# Estimates from a network trained on simulations for possibly hypothetical materials (not first-principles results)

* Cs3BiSb2Te6 [C2/m]: ML-r2SCAN+rVV10 energy difference between the first and second conduction bands 0.6 eV
* Y2HfCu4Sn [P4mm, No. 99]: ML-r2SCAN hyperbolic window width 0.00 eV